Surrogate-model predictions

Q: What does estimated r2SCAN+rVV10 give for Fm-3m Co2FeAl(100) on Fm-3m Au(110)?
A: The work of separation per unit area is 3.5 J/m².

Q: What does estimated r2SCAN+rVV10 give for a Na(100) [Im-3m]/WB₂(0001) [P6₃/mmc] stack?
A: The work of separation per unit area is 1.5 J/m².

Q: What does estimated r2SCAN+rVV10 give for P63/mmc Ti(0001) on R-3m Ba2PCl(0001) (remark: this method failed a lab check: work of separation)?
A: The work of separation per unit area is 1.1 J/m².

Task: estimate the estimated r2SCAN+rVV10 result for Fm-3m Au(111) on Pnnm NiSb2(110).
Answer: work of separation per unit area 2 J/m²

Task: estimate the estimated r2SCAN+rVV10 result for Ta-terminated TaN(10−12) (tungsten carbide type) covered by Sb(0001) (remark: this method has passed no lab check, and failed one on pairs that react).
Answer: interface separation energy 2.4 J/m²

Q: What does estimated r2SCAN+rVV10 give for a NbSe₂(0001) [P6₃/mmc]/Hf₂Ge(211) [I4/mcm] stack?
A: The work of separation per unit area is 1.7 J/m².

Q: What does estimated r2SCAN+rVV10 give for a WC(10-10) [P-6m2]/CuAu₃(111) [Pm-3m] stack?
A: The work of separation per unit area is 2.5 J/m².

Task: estimate the estimated r2SCAN+rVV10 result for C-terminated tungsten carbide-structured WC(0001) covered by Ga(010) (remark: this method has passed no lab check, and failed one on pairs that react).
Answer: interface separation energy 3.6 J/m²

Task: estimate the estimated r2SCAN+rVV10 result for I4/mcm CoSn2(110) on P63/mmc GaS(0001) (remark: this method failed a lab check: work of separation).
Answer: work of separation per unit area 0.3 J/m²

Q: What does estimated r2SCAN+rVV10 give for TaN(10−11) (ε-TaN type) covered by Ag(001) (remark: this method has passed no lab check, and failed one on pairs that react)?
A: The interface separation energy is 2 J/m².

Task: estimate the estimated r2SCAN+rVV10 result for a Nb₅N₆(0001) [P6₃/mcm]/MgS(100) [Fm-3m] stack (remark: this method failed a lab check: work of separation).
Answer: work of separation per unit area 1.3 J/m²

Q: What does estimated r2SCAN+rVV10 give for a V₃B₂(110) [P4/mbm]/AuZn(100) [Pm-3m] stack?
A: The work of separation per unit area is 3.9 J/m².

Task: estimate the estimated r2SCAN+rVV10 result for a CaCd₂As₂(10-11) [P-3m1]/CaMg₂As₂(10-11) [P-3m1] stack.
Answer: work of separation per unit area 1.3 J/m²

Q: What does estimated r2SCAN+rVV10 give for a Cr₂AlC(0001) [P6₃/mmc]/Nb₅Si₃(110) [I4/mcm] stack?
A: The work of separation per unit area is 4.8 J/m².

Task: estimate the estimated r2SCAN+rVV10 result for a Bi₂Ir₂O₇(111) [Fd-3m]/Cs₂O(0001) [R-3m] stack (remark: this method failed a lab check: work of separation).
Answer: work of separation per unit area 0.8 J/m²

Task: estimate the estimated r2SCAN+rVV10 result for Fm-3m LaTe(100) on Pnma NiSi(001).
Answer: work of separation per unit area 1.7 J/m²

Q: What does estimated r2SCAN+rVV10 give for a LaH₂(111) [Fm-3m]/V₃Sb(100) [Pm-3n] stack?
A: The work of separation per unit area is 2 J/m².

Task: estimate the estimated r2SCAN+rVV10 result for a Cu(111) [Fm-3m]/Mo₃Ge(100) [Pm-3n] stack.
Answer: work of separation per unit area 3.3 J/m²

Q: What does estimated r2SCAN+rVV10 give for a ZrB₁₂(100) [Fm-3m]/AlGa₃N₄(010) [Cm] [wurtzite (11-20)] stack (remark: this method failed a lab check: work of separation)?
A: The work of separation per unit area is 3.3 J/m².

Q: What does estimated r2SCAN+rVV10 give for a KLaTe₂(0001) [R-3m]/Na₃Sb(0001) [P6₃/mmc] stack?
A: The work of separation per unit area is 0.6 J/m².

Task: estimate the estimated r2SCAN+rVV10 result for a WTe₂(001) [Pmn2₁]/KDyS₂(0001) [R-3m] stack (remark: this method failed a lab check: work of separation).
Answer: work of separation per unit area 0.2 J/m²

Q: What does estimated r2SCAN+rVV10 give for a PdCu₃(110) [Pm-3m]/ZrO₂(001) [P4₂/nmc] stack (remark: this method failed a lab check: work of separation)?
A: The work of separation per unit area is 1.3 J/m².

Task: estimate the estimated r2SCAN+rVV10 result for a Co₂MnSi(111) [Fm-3m]/PbTiO₃(100) [P4mm] stack (remark: this method failed a lab check: work of separation).
Answer: work of separation per unit area 2.1 J/m²

Q: What does estimated r2SCAN+rVV10 give for a ScNiBi(110) [F-43m]/Li₃N(10-10) [P6/mmm] stack?
A: The work of separation per unit area is 1.3 J/m².